Properties predicted by machine learning for known or invented materials (not calculations)

Compound; Symmetry; System; Method; Remark; Result
Zr; P6/mmm; dilute Ru impurity; ML-DFT (r2SCAN); -; solution energy relative to the elemental solute 0.29 eV
crystalline Ru3Hf on amorphous Al2O3; -; -; ML-DFT (r2SCAN); "a learned potential made the glass; this method failed a lab check"; effective work function (EWF) 4.31 eV
GaCoMgO₄; Imma; -; ML-r2SCAN+U; -; formation energy from the elements -2.13 eV/atom
I-42m Cu2CdGeSe4(001) on Cc Cu2SiSe3(010); -; -; ML-r2SCAN+rVV10 with HSE06 band edges; -; valence band offset of the film with respect to the substrate 0.21 eV